Machine-learning estimates, not calculations

When I4/mmm In(110) on Fm-3m LaSb(100) is calculated with estimated r2SCAN+rVV10, the work of separation is 0.9 J/m².
We ran estimated r2SCAN+rVV10 on C2/m CuAl(001) on Cmcm CrB(010) and found that its work of separation is 4.9 J/m².
We ran estimated r2SCAN+rVV10 on Immm V3B4(001) on Fm-3m TiC(100) and found that its work of separation is 6 J/m².
When cubic PbS(111) with a bcc Cr(110) overlayer is calculated with estimated r2SCAN+rVV10 (remark: this method failed a lab check: work of separation), the work of separation is 1.4 J/m².
We ran estimated r2SCAN+rVV10 on Cmc21 Si2N2O(110) on P-3m1 CaMg2Bi2(0001) and found that its work of separation is 1.3 J/m².
We ran estimated r2SCAN+rVV10 on cubic Cu₃NbSe₄(110) with a spinel ZnCr₂O₄(110) overlayer and found that its work of separation is 1.3 J/m².
We ran estimated r2SCAN+rVV10 on P63/mmc Ti2InN(10-10) on R-3m PtCoO2(11-20) and found that its work of separation is 2.5 J/m².
We ran estimated r2SCAN+rVV10 on rhombohedral MoB₂(011̄2) with a monoclinic Hf₂Te(001) overlayer and found that its work of separation is 2.1 J/m².
We ran estimated r2SCAN+rVV10 on hexagonal La(0001) with a tetragonal Ni₂B(211) overlayer and found that its work of separation is 3.4 J/m².
When skutterudite IrAs₃(110) with a tetragonal AlInAs₂(100) [zincblende (110)] overlayer is calculated with estimated r2SCAN+rVV10, the work of separation is 1.8 J/m².
We ran estimated r2SCAN+rVV10 on tetragonal NbPd₃(001) with a tetragonal FePd(001) overlayer and found that its work of separation is 5.4 J/m².
When P4/mmm Ba2Nb5O9(001) on Fm-3m Co2FeAl(110) is calculated with estimated r2SCAN+rVV10, the work of separation is 1.8 J/m².
We ran estimated r2SCAN+rVV10 on Pd(111) on Ti-ended Ti2SC(0001) (211 MAX structure) (remark: this method has passed no lab check, and failed one on pairs that react) and found that its work of separation is 5.5 J/m².
We ran estimated r2SCAN+rVV10 on orthorhombic Mo₂C(111) with a tetragonal CoPt(100) overlayer and found that its work of separation is 4.2 J/m².
We ran estimated r2SCAN+rVV10 on trigonal Er₂O₂Se(0001) with a cubic Fe(110) overlayer (remark: this method failed a lab check: work of separation) and found that its work of separation is 1.8 J/m².
When antifluorite Mg₂Si(110) with a cubic GaAs(110) overlayer is calculated with estimated r2SCAN+rVV10, the work of separation is 1.1 J/m².